Estimated by a model fitted to DFT

[ML-estimated r²SCAN+rVV10] Pb(111) on CaO(001) (rock salt structure) (remark: this method failed a lab check: a work of adhesion's change between two substrates): work of separation = 0.48 J/m²
[ML-estimated r²SCAN+rVV10] rhombohedral PtTe(0001) on hexagonal MoSe2(0001) (remark: this method failed a lab check: work of separation): work of separation = 0.35 J/m²
[ML-estimated r²SCAN+rVV10] L10 NbIr(110) on cubic Ir(111): work of separation = 5.8 J/m²
[ML-estimated r²SCAN+rVV10] Al3Sc(111) on top of Y-terminated aluminium diboride-type YB2(11−21) (remark: this method has passed no lab check, and failed one on pairs that react): work of separation = 1.77 J/m²
[ML-estimated r²SCAN+rVV10] Pm-3m Mg3NF3(100) on R-3m LiRhO2(10-14): work of separation = 2.5 J/m²
[ML-estimated r²SCAN+rVV10] Pnma HfSi(001) on P-421m AgYTe2(100) (remark: this method failed a lab check: work of separation): work of separation = 1.3 J/m²
[ML-estimated r²SCAN+rVV10] Pnma Cr3C2(001) on I4/mmm TiGa3(001): work of separation = 4.52 J/m²
[ML-estimated r²SCAN+rVV10] Sr(001) on top of rock salt-type MgO(110) (remark: this method failed a lab check: a work of adhesion's change between two substrates): work of separation = 1.46 J/m²
[ML-estimated r²SCAN+rVV10] P63/mmc Co(0001) on R-3m Bi2Se3(0001) (remark: this method failed a lab check: work of separation): work of separation = 1.06 J/m²
[ML-estimated r²SCAN+rVV10] I41md NbAs(103) on Fm-3m Pd(110): work of separation = 3.11 J/m²
[ML-estimated r²SCAN+rVV10] Fm-3m DyH2(111) on R-3 YI3(0001) (remark: this method failed a lab check: work of separation): work of separation = 0.31 J/m²
[ML-estimated r²SCAN+rVV10] Ir(111) on top of Ti-terminated 211 MAX-type Ti2SnC(0001) (remark: this method has passed no lab check, and failed one on pairs that react): work of separation = 6.08 J/m²
[ML-estimated r²SCAN+rVV10] Cmcm CaTi2O4(010) on Fm-3m LaSe(100): work of separation = 1.28 J/m²
[ML-estimated r²SCAN+rVV10] Pt(001) on ScB2(10−11) (aluminium diboride structure) (remark: this method has passed no lab check, and failed one on pairs that react): work of separation = 4.6 J/m²
[ML-estimated r²SCAN+rVV10] hexagonal SrAg5(0001) on ferroelectric orthorhombic ZrO2(210) (remark: this method failed a lab check: work of separation): work of separation = 1.5 J/m²
[ML-estimated r²SCAN+rVV10] Na(110) on top of shcherbinaite-type V2O5(001) (remark: this method failed a lab check: a work of adhesion's change between two substrates): work of separation = 2.12 J/m²